Values estimated by a neural network for real and hypothetical materials (not simulated directly):

ML-DFT (r2SCAN) gives Cu2CdGeSe2Te2 [C2] a static dielectric constant ε_0 of 15.9.